Predictions of a model fitted to DFT for known or invented materials:

According to ML-r2SCAN+rVV10 with HSE06 band edges, F-43m ZnTe(110) on P21/c La2SiO5(010) has a valence band offset of ZnTe with respect to La2SiO5 of 2.62 eV. According to ML-r2SCAN+rVV10 with HSE06 band edges, Cu2ZnGeS4(001) (I-42m)/Na2Se(110) (Fm-3m), fit 3 has a valence band offset of Cu2ZnGeS4 with respect to Na2Se of 0.74 eV. At the ML-r2SCAN+rVV10 with HSE06 band edges level, AlNbO4(110) (C2/m)/PbBi2S4(001) (Pnma) shows a valence band offset of AlNbO4 with respect to PbBi2S4 of -2.10 eV. According to ML-r2SCAN+rVV10 with HSE06 band edges, InPO4(011) (Cmcm)/SiO2(110) (I-42d) has a valence band offset of InPO4 with respect to SiO2 of 1.01 eV.